Estimates, from a fitted model

compound | ML-estimated photoelectric work function [eV]
In3KSbPS6: 4.87
Cd3Mn: 4.19
PdSnAs2Li6: 3.50
La0.92Tb0.08B5.86: 2.92
Ni2P5: 5.13
ZnTiCsSe3: 2.79
InAsS3: 5.28
AsWOF9: 6.31
NiPdO2 (R-3m): 5.23
Hf0.1Ti0.9C0.91: 4.28
Ni2Cs3O4: 3.26
Zn0.63Sn1.37N2 (P63mc): 4.61
TmAs4B3: 4.45
Ti10Si4PdC7: 4.24
Sn0.18Au0.82: 4.84
SnInTe: 4.47
SrW6: 2.40
Ag4In10Te15S2: 5.00
In2H3: 4.01
CoCuSe2: 5.07
Sc2Se3: 4.67
Ta0.9357Nb0.0493S2: 5.87
InMo6S8 (R-3): 5.21
Al3Ga4: 4.15
NiBaSeF (P4/nmm): 3.54
AgMg2Rb2Se7: 4.34
SiB (Pnma): 4.74
Sr0.12La0.88MnO3: 4.40
HfS1.3Te0.7: 5.07
Zn1.42Sn0.58O2: 5.00
Sc2HgO4: 4.73
Cr0.8Cu0.2: 4.38